Predictions of a model fitted to DFT for known or invented materials (not first-principles results).

With ML-r2SCAN+rVV10, we obtain for the (311) surface of Zn4(P2S6)3 in C2/m an ionization potential (IP) of 6.13 eV. With ML-r²SCAN, we obtain for a (010)-oriented surface of ScYO3 in Cmcm, no. 63 an ionization potential (IP) of 5.72 eV. With ML-r2SCAN+rVV10, we obtain for a (010)-oriented surface of AlBeMgCuS4 in P2_1/c, no. 14 an ionization potential (IP) of 5.49 eV. With ML-r2SCAN+rVV10, we obtain for a (0001)-oriented surface of MoP2Se2 in P-3m1, no. 164 an ionization potential (IP) of 5.12 eV. With ML-r²SCAN, we obtain for the (11-3) surface of Sn2As2S7 in P21/c an ionization potential (IP) of 5.94 eV. With ML-r2SCAN+rVV10, we obtain for a (100)-oriented surface of InS in Pbca, no. 61 an ionization potential (IP) of 6.39 eV. Calculations on the (100) surface of Tl3S4I in C2/m with ML-r²SCAN yield an ionization potential (IP) of 5.22 eV. Calculations on a (130)-oriented surface of GaInP2 in Pmc2_1, no. 26 with ML-r2SCAN+rVV10 yield an ionization potential (IP) of 5.47 eV. Calculations on a (11-2)-oriented surface of BaBOF3 in P2_1/c, no. 14 with ML-r²SCAN yield an ionization potential (IP) of 7.69 eV. Calculations on a (100)-oriented surface of Mo2HoLiO8 in P4/nnc, no. 126 with ML-r²SCAN (remark: 4f levels left out) yield an ionization potential (IP) of 8.30 eV. Calculations on a (110)-oriented surface of Al2CuO4 in P4_122, no. 91 with ML-r2SCAN+U yield an ionization potential (IP) of 6.00 eV. With ML-r²SCAN, we obtain for the (0001) surface of K2Al2Lu2O7 in P-3m1 an ionization potential (IP) of 4.00 eV. Calculations on a (010)-oriented surface of Pt3Th10O26 in P2/c, no. 13 with ML-r²SCAN yield an ionization potential (IP) of 5.60 eV. Calculations on a (110)-oriented surface of ZnCdMgO3 in Pna2_1, no. 33 with ML-r²SCAN yield an ionization potential (IP) of 5.82 eV. Calculations on a (20-21)-oriented surface of CoKS2 in P-3m1, no. 164 with ML-r2SCAN+rVV10 yield an ionization potential (IP) of 3.48 eV. Calculations on a (10-11)-oriented surface of Ga6Al4Ba5Te20 in P6_3mc, no. 186 with ML-r²SCAN yield an ionization potential (IP) of 4.99 eV. With ML-r²SCAN, we obtain for a (102)-oriented surface of Be4Cd3Te7 in C2, no. 5 an ionization potential (IP) of 5.55 eV. Calculations on a (10-1)-oriented surface of Ge4Te3Se in P2/c, no. 13 with ML-r2SCAN+rVV10 yield an ionization potential (IP) of 4.56 eV. With ML-r2SCAN+rVV10, we obtain for a (201)-oriented surface of ZnRbCsBr4 in P2_1/m, no. 11 an ionization potential (IP) of 6.28 eV. With ML-r2SCAN+rVV10, we obtain for a (105)-oriented surface of AlIrMnHf in I-4m2, no. 119 an ionization potential (IP) of 4.17 eV. Calculations on a (01-11)-oriented surface of SrBa2Te3 in P-3m1, no. 164 with ML-r²SCAN yield an ionization potential (IP) of 4.55 eV. With ML-r2SCAN+rVV10, we obtain for a (100)-oriented surface of MoAgLiS4 in I-4, no. 82 an ionization potential (IP) of 6.25 eV. Calculations on the (11-1) surface of MgZnSi2N4 in Pc with ML-r²SCAN yield an ionization potential (IP) of 4.87 eV.